ScHf$_4$Fe$_5$ (P4/mmm); ML-r2SCAN meta-GGA; plasma frequency 3.5 eV
Ba3TiBi4 (Cmmm); ML-r²SCAN+rVV10; plasma frequency 2.3 eV
InTiRhPt (F-43m); ML-r2SCAN meta-GGA; plasma frequency 3.7 eV
YZn$_2$Al$_2$ (I4/mmm); ML-r2SCAN meta-GGA; plasma frequency 5.0 eV
BaMg$_2$InGaMoIr$_2$ (R3m); ML-r2SCAN meta-GGA; plasma frequency 2.7 eV
Zr$_2$Co$_3$Ge (R-3m); ML-r2SCAN meta-GGA; plasma frequency 3.5 eV
Lu$_5$Ge$_4$ (P2); ML-r2SCAN meta-GGA; plasma frequency 1.9 eV
La$_3$Ir$_2$Zn$_4$ (C2/m); ML-r2SCAN meta-GGA; plasma frequency 3.4 eV
Hf$_2$Zr$_2$Zn (P4/mbm); ML-r2SCAN meta-GGA; plasma frequency 3.1 eV
Ta9V3Rh4W8 (P3m1); ML-r2SCAN meta-GGA; plasma frequency 3.3 eV
TiNbMoRu (F-43m); ML-r2SCAN meta-GGA; plasma frequency 6.1 eV
La$_2$Fe$_5$Si$_4$ (Fmmm); ML-r2SCAN meta-GGA; plasma frequency 1.7 eV